| compound | space group | functional | long-wavelength refractive index |
|---|---|---|---|
| BaIrF6 | Fm-3m | ML-r2SCAN shifted to the HSE06 gap | 1.445 |
| C$_{20}$H$_{14}$Cl$_6$Hg$_3$N$_4$ | P$\bar{1}$, no. 2 | ML-r2SCAN+rVV10 shifted to the HSE06 gap | 1.93 |
| C$_{10}$H$_{18}$VN$_2$O$_8$ | P2$_1$/c, no. 14 | ML-r2SCAN+rVV10 shifted to the HSE06 gap | 1.67 |
| CdAl$_2$Se$_2$S$_2$ | C2, no. 5 | ML-r2SCAN+rVV10 shifted to the HSE06 gap | 2.28 |
| Ce1 Cl6 I2 | C2/c, no. 15 | ML-r2SCAN+rVV10 shifted to the HSE06 gap | 2.21 |
| RbLiMnIBr$_3$ | R3, no. 146 | ML-r2SCAN+U+rVV10 shifted to the HSE06 gap | 1.77 |
| CsVRu$_2$O$_7$ | P2$_1$/c, no. 14 | ML-r2SCAN+U shifted to the HSE06 gap | 2.64 |
| Ba2AsP | P3m1 | ML-r2SCAN+rVV10 shifted to the HSE06 gap | 2.87 |
| C$_{23}$H$_{22}$ClN$_3$Se$_3$ | P1, no. 1 | ML-r2SCAN+rVV10 shifted to the HSE06 gap | 1.93 |
| Cs9Ba2Sn6Sb3Te20 | Pnma | ML-r2SCAN+rVV10 shifted to the HSE06 gap | 2.89 |
| BaLa$_2$(TeO$_6$)(O$_2$) | P$\bar{1}$, no. 2 | ML-r2SCAN shifted to the HSE06 gap | 1.85 |
| Ta$_2$Co$_2$O$_7$ | I$\bar{4}$, no. 82 | ML-r2SCAN+U shifted to the HSE06 gap | 2.08 |